## orthorhombic Co2InLa (space group Pmma, orthorhombic)
ML-DFT-r2SCAN results
imaginary part of the dielectric constant due to interband transitions at 5 eV: 7.05

## monoclinic Cu7Ga16S32Te (space group C2/m, monoclinic)
ML-r²SCAN+rVV10 results
maximum local magnetic moment: 0.176 μB

## Ag2TiGeO5 (space group P4/nmm)
ML-DFT-r2SCAN results
maximum ωLO(Γ): 911 cm^-1

## orthorhombic AgGa2Pu3Te (space group Pmm2, orthorhombic)
ML-DFT-r2SCAN results
D(EF): 0.75 per eV per atom

## cubic PbS8Te6W (space group F-43m, cubic)
ML-DFT-r2SCAN results
hole polaron effective mass: 1.64 mₑ

## cubic Ca2O6ReTb (space group Fm-3m, cubic)
ML-DFT-r2SCAN results
shear sound velocity: 2.92 km s⁻¹

## Al8Fe4Co3Pd (space group P212121)
ML-DFT-r2SCAN results
650 nm reflectance: 52.6 %

## tetragonal Mg5Mn3O12Se4 (space group I4/mcm, tetragonal)
ML-r²SCAN+U results
predicted derivative of the smallest direct gap with respect to ln V: 3.25 eV

## CaMnF4 (space group I4/mcm)
ML-r²SCAN+U shifted to the HSE06 gap results
photon energy hν at the 10 per micron onset of direct absorption: 8.40 eV

## monoclinic Nb2O8ZnZr (space group P2, monoclinic), evaluated at temperature T = 300 K
ML-DFT-r2SCAN results
median group velocity vg of the heat carriers: 2.89 km s⁻¹

## monoclinic CsFeO5Pa (space group C2/c, monoclinic)
ML-r²SCAN+U results
maximum ωLO(Γ): 780 cm^-1

## tetragonal Ag2GeTe4Zn (space group I-4, tetragonal), evaluated at temperature T = 300 K
ML-r²SCAN+rVV10 results
median τ of heat-carrying phonons: 22.9 ps

## orthorhombic Au4Ga2La (space group Cmmm, orthorhombic)
ML-DFT-r2SCAN results
450 nm reflectance: 54.8 %

## orthorhombic In3Pd4Sr2 (space group Cmce, orthorhombic)
ML-DFT-r2SCAN results
solar-weighted absorptance of an optically thick sample: 34.5 %

## Al4C2ON (space group R-3m)
ML-DFT-r2SCAN results
imaginary part of the dielectric constant due to interband transitions at 1 eV: 0.80

## tetragonal AgAl2V (space group I4/mmm, tetragonal)
ML-DFT-r2SCAN results
remark: probably metallic, and in good metals electrons carry most of the heat
minimum lattice thermal conductivity: 1.11 W m-1 K-1

## trigonal Au2GeSiSr2 (space group P3m1, trigonal)
ML-DFT-r2SCAN results
650 nm reflectance: 59.1 %

## orthorhombic As2Be (space group Pna21, orthorhombic)
ML-DFT-r2SCAN results
r2SCAN band gap without spin-orbit coupling: 1.06 eV

## monoclinic Cu2LaMg2 (space group C2/c, monoclinic)
ML-DFT-r2SCAN results
log-log slope of magnetic moment versus volume: 1.05

## trigonal O2RaSrTe2Zn2 (space group P3m1, trigonal)
ML-DFT-r2SCAN results
Debye temp. (from avg. phonon frequency): 334 K

## Rb2GeCrCl6 (space group I4/mmm)
ML-r²SCAN+U+rVV10 shifted to the HSE06 gap results
long-wavelength refractive index: 1.93

## Nb0.54Te0.33Hf0.13O2.27 glass
ML-r²SCAN+rVV10 results
remark: a learned potential made the glass
average coordination number of the cations: 5.18

## orthorhombic Co3Ga10La25Sn2 (space group Pbam, orthorhombic)
ML-DFT-r2SCAN results
maximum local spin magnetic moment μ_spin within a sphere: 0.91 μB

## tetragonal Ir2P2Sr (space group I4/mmm, tetragonal)
ML-DFT-r2SCAN results
largest phonon frequency in the Brillouin zone: 418 cm^-1